{"compound": "amorphous B52Ge25Sn23 oxide", "method": "ML-r2SCAN with HSE06's shift", "remark": "a learned potential made the glass; this method failed a lab check", "refractive index at 633 nm": 1.666}
{"compound": "amorphous Zn–In–Si–O (32.2 at.% Zn, 7.7 at.% In, 5.4 at.% Si and 54.6 at.% O)", "method": "ML-r2SCAN with HSE06's shift", "remark": "a learned potential made the glass; this method failed a lab check", "refractive index at 633 nm": 1.975}
{"compound": "amorphous Co56Hf23Al12Nb9 oxide", "method": "ML-r2SCAN with HSE06's shift", "remark": "a learned potential made the glass; this method failed a lab check", "refractive index at 633 nm": 2.053}
{"compound": "amorphous Si–Mg–Y–O (26.6 at.% Si, 6.5 at.% Mg, 2.9 at.% Y and 64 at.% O)", "method": "ML-r2SCAN with HSE06's shift", "remark": "a learned potential made the glass; this method failed a lab check", "refractive index at 633 nm": 1.553}
{"compound": "amorphous In–Sn–Lu–O (30.3 at.% In, 5.8 at.% Sn, 2.7 at.% Lu and 61.2 at.% O)", "method": "ML-r2SCAN with HSE06's shift", "remark": "a learned potential made the glass; this method failed a lab check", "refractive index at 633 nm": 2.120}
{"compound": "amorphous Al60Mo28Y12 oxynitride with 15% N", "method": "ML-r2SCAN with HSE06's shift", "remark": "a learned potential made the glass; this method failed a lab check", "refractive index at 633 nm": 1.964}
{"compound": "amorphous Zr48Ta44Al8 oxide", "method": "ML-r2SCAN with HSE06's shift", "remark": "a learned potential made the glass; this method failed a lab check", "refractive index at 633 nm": 2.125}
{"compound": "amorphous Ta–Zr–Al–Ca–O (17.9 at.% Ta, 6.4 at.% Zr, 6.1 at.% Al, 1.6 at.% Ca and 68.1 at.% O)", "method": "ML-r2SCAN with HSE06's shift", "remark": "a learned potential made the glass; this method failed a lab check", "refractive index at 633 nm": 2.036}